| formula | symmetry | method | result |
|---|---|---|---|
| Al2ZnInPd18O2 | No. 123 | ML-r2SCAN | Poisson ratio 0.385 |
| Cs2TcI5Cl | I4mm | ML-r2SCAN+rVV10 shifted to the HSE06 gap | direct absorption at 589 nm 1.0 per μm |
| Ba4NiAg | No. 99 | ML-r2SCAN | resistivity times mean free path along worst axis 47.6 ×10⁻¹⁶ Ω m² |
| KPaSe3 | No. 221 | ML-HSE06 | estimated band gap with spin-orbit coupling 1.27 eV |
| KLiThSiO5 | No. 120 | ML-r2SCAN | estimated band gap with spin-orbit coupling 5.18 eV |
| Sr2LaRhO6 | No. 47 | ML-r2SCAN | reflectance (650 nm) 19.7 % |
| Zr7Al6Cu2Sn6 | No. 47 | ML-r2SCAN | permittivity at 633 nm (ε2) 21.8 |
| C26H36Br2N4O6 | No. 2 | ML-r2SCAN + SOC | conduction spin splitting 0.0 meV |